MnNbPt₂ in No. 123 was studied in ML-DFT (r2SCAN), where its rms Fermi velocity equals 5.4 ×10⁵ m/s.
Ac8C3O in Cmce was studied in ML-r2SCAN+rVV10, where its rms Fermi velocity equals 2.8 ×10⁵ m/s.
Within ML-DFT (r2SCAN), Al₂ZnSi₂ in No. 127 is found to have a rms Fermi velocity of 9 ×10⁵ m/s.
Within ML-DFT (r2SCAN), Al₃AuN in No. 74 is found to have a rms Fermi velocity of 8 ×10⁵ m/s.
CuNiTe2 in Pc was studied in ML-DFT (r2SCAN), where its rms Fermi velocity equals 4.6 ×10⁵ m/s.
Within ML-DFT (r2SCAN), EuBi₂Br₁₁ in No. 72 is found to have a rms Fermi velocity of 0.9 ×10⁵ m/s.
Within ML-DFT (r2SCAN), CaMgPdCu in No. 147 is found to have a rms Fermi velocity of 7.0 ×10⁵ m/s.
Mo₄NiAuGe₂ in No. 187 was studied in ML-DFT (r2SCAN), where its rms Fermi velocity equals 3.7 ×10⁵ m/s.
La₄SbPSe₂ in No. 10 was studied in ML-r2SCAN+rVV10, where its rms Fermi velocity equals 6.0 ×10⁵ m/s.
Ti8NbPd3 in P4/mmm was studied in ML-DFT (r2SCAN), where its rms Fermi velocity equals 3.4 ×10⁵ m/s.
Within ML-DFT (r2SCAN), Hf3MgZrSn2Pd in Cmcm is found to have a rms Fermi velocity of 3.4 ×10⁵ m/s.
LaIrPdSb₂ in No. 129 was studied in ML-DFT (r2SCAN), where its rms Fermi velocity equals 6.2 ×10⁵ m/s.